Values estimated by a neural network for known or invented materials:

Calculations on a (210)-oriented RhNbSb surface (F4̄3m, #216) with ML-r²SCAN+rVV10 yield a work function of 4.31 eV.